# Machine-learning estimates for real and hypothetical materials (not calculations)

Compound & Space group & Method & ε2 at 2 eV excluding the intraband (Drude) term \\
\hline
hexagonal HoRh3P2 & #191 & ML-r2SCAN & 17.6 \\
orthorhombic Sr4La4Tl3CuSi12 & #38 & ML-r2SCAN & 17.2 \\
tetragonal Au2AgGa4Al3 & #115 & ML-r2SCAN & 23.2 \\
tetragonal Al3As2P & #139 & ML-r2SCAN & 7.2 \\
W2RhSi2 & P4/mbm & ML-r2SCAN & 22.6 \\
PaFeIrSi & P21/m & ML-r2SCAN & 22.6 \\
hexagonal Zr16InAu3S4N8 & #187 & ML-r2SCAN & 18.4 \\
monoclinic Au4N2Ge & #11 & ML-r2SCAN & 12.1 \\
hexagonal LaMn2Co9Pd7 & #194 & ML-r2SCAN & 22.8 \\
tetragonal Sc3HfRh2 & #99 & ML-r2SCAN & 14.3 \\
rhombohedral BaYRh4Sn2 & #160 & ML-r2SCAN & 14.5 \\
orthorhombic TaPdPo5 & #25 & ML-r2SCAN+rVV10 & 17.8 \\
tetragonal TaCr3 & #129 & ML-r2SCAN & 31.9 \\
tetragonal ordered In0.2Ga0.4Al0.4 & #127 & ML-r2SCAN & 17.5 \\
tetragonal LaRuBN & #129 & ML-r2SCAN & 10.2 \\
LaCu2Ga3 & P6/mmm & ML-r2SCAN & 25.7 \\
tetragonal Sr3TiAu12 & #123 & ML-r2SCAN & 12.1 \\
tetragonal La2Co3NiP4 & #115 & ML-r2SCAN & 14.0 \\
monoclinic Al4Zn3Ni12Sn10 & #6 & ML-r2SCAN & 14.7 \\
SrCu2P2 & I4/mmm & ML-r2SCAN & 14.4 \\
orthorhombic La4Bi2AsP & #63 & ML-r2SCAN+rVV10 & 8.7 \\
orthorhombic Ba2Ca3Si5B6Ir11 & #72 & ML-r2SCAN & 14.5 \\
CaRu2In2B & P4/mmm & ML-r2SCAN & 11.6 \\
HfPt4Nb & P-3m1 & ML-r2SCAN & 16.4 \\
ZrZnAlGe & Imm2 & ML-r2SCAN & 21.3 \\
tetragonal ThCo2C2 & #139 & ML-r2SCAN & 20.1 \\
tetragonal Ba2MgAg4Sn3 & #115 & ML-r2SCAN & 12.8 \\
Pd4NiSb & I422 & ML-r2SCAN & 17.4 \\
YbAuLu & Pm & ML-r2SCAN & 16.8 \\
monoclinic Hg2MgAg3 & #8 & ML-r2SCAN & 12.6 \\
orthorhombic Hf2Pt7Sb2 & #44 & ML-r2SCAN & 22.4 \\
tetragonal BaZnCuSnSb9 & #119 & ML-r2SCAN+rVV10 & 24.1 \\